A machine-learned model estimated all of the following values to approximate the stated functional; they are not calculations or measurements. Some random noise has been added.

For the binding energy (energy released when two neutral defects form a neutral pair) of the nearest-neighbour pair of Nb occupying one Ge site and the Nb_i defect in SiGe, ordered as zinc blende (the real alloy is random), estimated HSE06 yields about 1.65 eV.
Our estimated HSE06 estimate of the pair dissociation energy (energy needed to split the neutral pair into isolated neutral defects) for Fe occupying one Ge site immediately neighbouring Cd substituting for Si in SiGe, ordered as zinc blende (the real alloy is random) is about 0.3 eV.
For a single C interstitial held at a vacancy decorated with three In on adjacent substitutional sites in Si (remark: all defects neutral), estimated HSE06 gives the interstitial-to-cluster binding energy as about 3.3 eV.
The estimated HSE06 result for the interstitial trapping energy (energy before capture minus energy after, neutral charge states throughout) of the complex formed when the Pt_i defect joins the dopant-decorated vacancy SbV in Si (Fd-3m) is 4.1 eV.
As for one Na atom in place of a host Sc atom as a nearest neighbour of the Se_O substitutional defect in Sc2O3, the binding energy (neutral pair relative to its separate neutral parts, positive if bound) with estimated HSE06 comes out at 1.7 eV.
